Surrogate-model predictions

ML-estimated HSE06 run on 4H-SiC in #186, niobium-boron pair (Nb_Si–B_C) (remark: shallow levels aren't counted) finished: trap level Et − Ev (+1/0) = 0.12 eV